Estimates, from a fitted model

IIRC the ML-estimated highest optical mode frequency of Ba2O6OsSr is around 835 cm⁻¹.
IIRC the ML-estimated enthalpy of formation of Eu3ClO4 is around -3.30 eV/atom.
IIRC the ML-estimated linear coefficient of thermal expansion of BePBrN2 is around 17 10⁻⁶/K.
IIRC the ML-estimated linear coefficient of thermal expansion of Fe0.3Ti0.7Sn is around 13 10⁻⁶/K.